Neural-network predictions

formula  symmetry  theory  estimated band gap [eV]
LaF₃  P6₃/mmc  ML-DD-RSH-CAM with spin-orbit coupling  11.26
TlCuTeSe3  Cmcm  ML-r2SCAN+rVV10  0.00